Properties predicted by machine learning for known or invented materials

When non-crystalline Ge₃₂Si₆₈ is calculated with ML-r²SCAN+D3 (remark: a learned potential made the glass), the estimated E_gap (excl. tail states) is 1.7 eV.

When a crystalline TcW/a-Al₂O₃ gate stack, interfacial oxygen 4.5 nm⁻² is calculated with ML-DFT-r2SCAN (remark: a learned potential made the glass; this method failed a lab check), the effective work function is 4.7 eV.

We ran ML-r²SCAN+rVV10 with HSE06 band edges on the silver (110)/strontium hydride bromide (001) interface (remark: this method failed a lab check) and found that its Ec − EF at the interface is 1.5 eV.

We ran ML-DFT-r2SCAN on orthorhombic BaLa₅Mo₆ (#65) and found that its shear modulus G is 18 GPa.

We ran ML-DFT-HSE06 on non-crystalline Ge₉Si₁₁As₂₀Se₂S₅₈ (remark: a learned potential made the glass) and found that its estimated E_gap (excl. tail states) is 3.0 eV.

When KNbO3/LaAl0.5Y0.5O3 on Ba0.5Sr0.5HfO3(001) is calculated with an ML model of a dielectric-dependent hybrid + spin-orbit coupling (remark: this method failed a lab check), the valence-band offset (KNbO₃ minus LaAl₀.₅Y₀.₅O₃) is 0.4 eV.

We ran ML-HSEsol on hexagonal KCuSn₂Pt₃ (#186) and found that its estimated E_gap is 0.0 eV.

We ran ML-r²SCAN+rVV10 on the nickel monoaluminide (110)/rock salt-type sodium fluoride (001) interface (remark: this method failed a lab check) and found that its work of separation W_sep is 0.4 J/m².

We ran ML-DFT-r2SCAN on a (010)-oriented monoclinic YMg₆Cu₄Cl surface (#6) and found that its E_ads(F) from r2SCAN is -2.7 eV.

We ran ML-r²SCAN on a learned potential's paths on Ag migration by the vacancy mechanism in AgZn2GaO4 (I-42m) (charge: 1, path: the easiest) and found that its migration barrier is 0.8 eV.

We ran ML-r²SCAN with HSE06 band edges on O on P's site in CdP2 (Pna21) (remark: further charges may be stable) and found that its E(+/0) - E_VBM is 1.0 eV.

When non-crystalline Si₀.₇₆B₀.₂₄O₁.₂₉₈N₀.₃₈₈ is calculated with ML-r²SCAN+rVV10 (remark: a learned potential made the glass), the density is 2.3 g cm⁻³.

We ran ML-DFT-HSE06 on BeSiAsP (I212121) and found that its estimated E_gap is 1.5 eV.

We ran ML-DFT-r2SCAN on hexagonal Ca₂Al₁₂Co₁₄Cu₃Si₄ (#187) and found that its estimated E_gap is 0.0 eV.

We ran ML-HSE06 + spin-orbit coupling on the In₀.₃₇₅Ga₀.₆₂₅As₀.₃₇₅P₀.₆₂₅/AlₓGa₁₋ₓAs (x = 0.125) heterojunction, (001) orientation, at the in-plane lattice constant of AlAs₀.₇₅P₀.₂₅ (remark: this method failed a lab check) and found that its valence-band offset (In₀.₃₇₅Ga₀.₆₂₅As₀.₃₇₅P₀.₆₂₅ minus Al₀.₁₂₅Ga₀.₈₇₅As) is -0.2 eV.

When P4/mmm NbIr(110) on P212121 Ag2SiO3(010) is calculated with ML-r²SCAN+rVV10 with HSE06 band edges (remark: this method failed a lab check), the Ec − EF at the interface is 0.3 eV.